Surrogate-model predictions

compound & theory & W$_{sep}$ [J/m^2] \\
\hline
Pm-3m RuAl(100) on Pbam Ru5Si3(010) & ML-predicted r2SCAN+rVV10 & 5.17 \\
cubic Laves phase YRh$_2$ (111) grown on B2 NdHg (100) & ML-predicted r2SCAN+rVV10 & 3.3 \\